amorphous Hf42Y31Ta22La5 oxide / ML-r2SCAN+rVV10 (remark: a learned potential made the glass) / formation energy per atom (E_form) -3.6 eV atom⁻¹
amorphous As71Mg29 oxide / ML-r2SCAN+rVV10 (remark: a learned potential made the glass) / formation energy per atom (E_form) -1.9 eV atom⁻¹
amorphous B40Zr26Cu24Mo10 / ML-r2SCAN (remark: a learned potential made the glass) / formation energy per atom (E_form) -0.2 eV atom⁻¹
amorphous silicon lanthanum bismuth oxide (Si₀.₆₉La₀.₁₉Bi₀.₁₂O₁.₈₄₅) / ML-r2SCAN+rVV10 (remark: a learned potential made the glass) / formation energy per atom (E_form) -3.0 eV atom⁻¹
amorphous C44Si47H9 at 1.827 g/cm³ / ML-r2SCAN+rVV10 (remark: a learned potential made the glass) / formation energy per atom (E_form) 0.3 eV atom⁻¹
a-Si₀.₄₂₇C₀.₅₇₃:H (4 at.% H, density 2.327 g/cm³) / ML-r2SCAN+rVV10 (remark: a learned potential made the glass) / formation energy per atom (E_form) 0.4 eV atom⁻¹
amorphous Mg44Si36B20 oxide / ML-r2SCAN+rVV10 (remark: a learned potential made the glass) / formation energy per atom (E_form) -2.9 eV atom⁻¹
a-Nb₁₈.₇B₁₄.₇O₆₂.₇N₄ / ML-r2SCAN+rVV10 (remark: a learned potential made the glass) / formation energy per atom (E_form) -2.6 eV atom⁻¹